C14H8CuN8 (#9), H-on-C antisite defect, growth conditions giving the lowest defect formation energy by ML-r2SCAN with HSE06 band edges (remark: further charges may be stable) => formation energy for EF in the middle of the band gap 1.27 eV
ordered AlSb0.25As0.75 (#215) by ML-r2SCAN meta-GGA => optical dielectric constant calculated with r2SCAN 8.9